Neural-network predictions for materials that may not exist (not first-principles results).

With ML-r2SCAN, we obtain for largely disordered CaCd on amorphous HfO2 with 4.5 O/nm² between them (remark: a learned potential made the glass; this method failed a lab check) an EWF of 3.6 eV.

Calculations on a CdRh electrode on a-Al2O3 with ML-r2SCAN (remark: a learned potential made the glass; this method failed a lab check) yield an EWF of 4.0 eV.